## Ga0.3125Al0.6875As/Ge0.15625Si0.84375 grown on Si0.375Ge0.625(001)
ML-HSE06 + SOC results
remark: this method failed a lab check
hole barrier from the first layer into the second: -0.25 eV

## In0.25Al0.125Ga0.625As/In0.5Al0.5As0.25P0.75 on GaAs(001)
ML-HSE06 + SOC results
remark: this method failed a lab check
hole barrier from the first layer into the second: 0.60 eV

## HgGeIn4Se8 (F-43m, #216)
ML-GW (G₀W₀@r²SCAN) results
predicted band gap: 0.50 eV

## Nd2SmCo3NiGe8 (Fmmm)
ML-r2SCAN results
phonon-limited resistivity at 300 K: 58 μΩ cm